# Surrogate-model predictions for real and hypothetical materials (not simulated directly)

ML-r2SCAN+U+rVV10 predicts that BaIrBr₆ [No. 163] has a lead of parallel spins over the best other order of 1 meV per magnetic atom.